Machine-learning estimates, not calculations

| crystal | method | work of separation [J/m²] |
|---|---|---|
| Cr(110) grown on Sb2Te(0001) | ML-estimated r2SCAN+rVV10 | 1.78 |
| I41/a BaMoO4(112) on Pnma YCuS2(101) | ML-estimated r2SCAN+rVV10 | 0.6 |